Estimates, from a fitted model

The room-temperature ML-estimated Poisson's ratio ν for Sb1.84Ta0.16Se3 (C2/m) is approximately 0.26.
Per our discussion, Co2B7 has an ML-estimated Poisson's ratio of 0.20.